Machine-learned estimates follow: all values approximate what the named method would give, and none is a calculation or measurement. Some random noise has been added.

For reference, the ML-DFT-HSE06 association energy for neutral pair from neutral constituents (positive = bound) for the (Ag$_{Ge}$ + Re$_{Si}$) complex in zinc-blende Si$_{0.5}$Ge$_{0.5}$ (atomically ordered alloy) is about 1.2 eV.
ML-DFT-HSE06 puts the complex binding energy (positive means attraction) for neutral defects for Al on Si's site next to S on Si's site in zinc-blende SiGe (F-43m, an ordered alloy) at 1.6 eV.
For a system consisting of the complex formed by a substitutional Nb atom and S in an interstitial position (Nb_Si–S_i) in diamond cubic Si, the ML-DFT-HSE06 binding energy (positive if they attract) (between neutral defects) is 2.88 eV.
ML-DFT-HSE06 predicts the pairing energy (positive = bound) for neutral defects for a nearest-neighbor Sb(Ge)–Sc(Si) pair in zinc blende Si0.5Ge0.5 (ordered arrangement of the alloy atoms) to be 1.7 eV.
Going by ML-DFT-HSE06, the sequential binding energy (energy with which the preformed neutral cluster holds one further neutral interstitial) for one lithium atom in an interstitial position attached to the dopant-decorated vacancy Zn4V in Si should be about 1.35 eV.
The ML-DFT-HSE06 functional places the binding energy Eb (> 0 is attractive) for neutral pair from neutral constituents for the palladium-sulfur pair (Pd_{i}–S_{Ge}) in diamond-cubic Ge (Fd-3m, no. 227) at about 1.37 eV.
ML-DFT-HSE06 puts the complex binding energy (neutral pair from neutral constituents, isolated defects minus complex) for a substitutional O atom neighboring a substitutional Zn atom in Ge at 1.82 eV.
Evaluating the pair binding energy for neutral pair from neutral constituents (energy cost of separating the pair) for the Zr-Ni pair (Zr_i–Ni_i) in diamond cubic Si (Fd-3m) with ML-DFT-HSE06 gives 1.11 eV.
This section concerns an Au–Y defect pair (Au_Si–Y_Si) in diamond cubic silicon, whose pair binding energy (energy released on pairing) for neutral defects in ML-DFT-HSE06 is about 1.6 eV.
